## AlPtSc(011) surface (Cmcm, no. 63)
ML-r²SCAN results
E_vac − EF: 3.53 eV

## Sc3Th2Si4(100) surface (P4_12_12, no. 92)
ML-r2SCAN+rVV10 results
E_vac − EF: 3.60 eV